Within ML-DFT (r2SCAN), CaTm₂Te₄ (Pnma) (evaluated at temperature T = 300 K) is found to have a four-phonon scattering as a percentage of all scattering of heat-carrying phonons of 7.

Within ML-DFT (r2SCAN), BiInS₃ (Pnma) (evaluated at temperature T = 300 K) is found to have a four-phonon scattering as a percentage of all scattering of heat-carrying phonons of 8.

PbPdSn₂O₆ (Cmmm) (evaluated at temperature T = 300 K) was studied in ML-r²SCAN+U, where its four-phonon scattering as a percentage of all scattering of heat-carrying phonons equals 11.

Within ML-DFT (r2SCAN), FeAs₄ (P2₁/c) (evaluated at temperature T = 300 K) is found to have a four-phonon scattering as a percentage of all scattering of heat-carrying phonons of 4.0.